| compound | space group | system | theory | remark | result |
|---|---|---|---|---|---|
| La3Y3Zn4Si12Ni2 | I-4m2, no. 119 | (114) face | ML-RPBE | - | adsorption energy of CO calculated with the RPBE functional -1.08 eV |
| Ga2BAs3O12 | P63/m | at 300 K | ML-r2SCAN | - | phonon thermal conductivity of the isotopically pure crystal 4.1 W/m·K |
| Zn2Ti2SnO7 | Cmcm | - | ML-r2SCAN0 | - | optical dielectric constant 3.89 |
| Nb4Pt | Fmmm, no. 69 | - | ML-r2SCAN | - | unscreened plasma frequency 5.37 eV |
| Ca3Hf on amorphous HfO2 with 4.5 O/nm² between them | - | - | ML-r2SCAN | a learned potential made the glass | unrelaxed W_ad 3.22 J/m² |
| Zn3BeS4 | I-42m, no. 121 | - | ML-evGW0 | - | estimated bandgap energy 4.69 eV |
| a-Nb14.4Si11.2Al6.4O68 | - | - | ML-r2SCAN | a learned potential made the glass | static dielectric constant 9.5 |
| PbWO4 | P213, no. 198 | - | ML-r2SCAN | without LO-TO splitting | maximum zone-center phonon frequency (no LO-TO splitting) 964 cm^-1 |
| Ba5AgIn2 | P-3m1 | - | ML-r2SCAN | - | unscreened plasma frequency 1.77 eV |
| Ta3MoSeS7 | R3m, no. 160 | - | ML-r2SCAN+rVV10 | - | unscreened plasma frequency 1.84 eV |
| Mg3Ga | I4/mmm | - | ML-r2SCAN | - | estimated bandgap energy 0.00 eV |
| In(101) on LiGaO2(100) (β-NaFeO2 structure) | - | - | ML-r2SCAN+rVV10 with HSE06 band edges | - | barrier height Φ_Bn 1.55 eV |
| InAsSb (Sb content 6.25%)/Zn0.125Cd0.5625Mg0.3125S0.5Se0.5 heterojunction (substrate: InP(001)) | - | - | ML-HSE06+SOC | this method failed a lab check | CBM of Zn0.125Cd0.5625Mg0.3125S0.5Se0.5 relative to InAs0.9375Sb0.0625 0.58 eV |
| Fe8Zn2B3 | Pmmn, no. 59 | - | ML-r2SCAN | - | unscreened plasma frequency 3.14 eV |
| a-Lu17.7Al13.1Hf4.6Si3.1O61.5 | - | - | ML-r2SCAN+rVV10 | a learned potential made the glass | Young's modulus (Y) 125 GPa |
| a-Si12.6B10.2Ti7.4Ge4.9O65 | - | - | ML-r2SCAN+rVV10 | a learned potential made the glass | volumetric mass density 2.60 g/cm^3 |
| PtZr6Cl15 | Im-3m | - | ML-r2SCAN+rVV10 | - | incompressibility 36.7 GPa |
| monolayer PdSe2 on Cd(0001) | - | - | ML-r2SCAN+rVV10 with HSE06 band edges | this method failed a lab check | barrier height Φ_Bn 0.60 eV |
| NaSrBr3 | R3c | - | ML-r2SCAN | - | incompressibility 19.8 GPa |
| InAlAs (In content 25%)/In0.0625Al0.5625Ga0.375As0.3125P0.6875 heterojunction (substrate: AlAs(001)) | - | - | ML-HSE06+SOC | this method failed a lab check | CBM of In0.0625Al0.5625Ga0.375As0.3125P0.6875 relative to In0.25Al0.75As -0.17 eV |
| Sc6RuIr5 | Cmmm | - | ML-r2SCAN | - | incompressibility 179 GPa |
| Sr3LaO4 | I4/mmm, no. 139 | - | ML-r2SCAN | - | G 62 GPa |
| CaScF5 | C2/m, no. 12 | - | ML-r2SCAN | - | incompressibility 75 GPa |
| LiAg3Ga20S32 | I-42m | - | ML-HSE06 | - | formation enthalpy -0.78 eV per atom |